Estimated by a model fitted to DFT

crystal, case, functional, remark, result
4H-CSi, antimony–hydrogen complex (Sb_C–H_Si), surrogate HSE, shallow levels aren't counted, (−1/−2) defect level above the top of the valence band 2.29 eV
sapphire (Al2O3), phosphorus–carbon complex (P_O–C_Al), surrogate HSE, shallow levels aren't counted, (+6/+4) defect level above the top of the valence band 0.32 eV
m-HfO2, nitrogen–lithium complex (N_i–Li_i), estimated HSE, -, pairing energy (positive means attraction) for Li_i^{•} + N_i^{•} -> (Li_i–N_i)^{••} 0.04 eV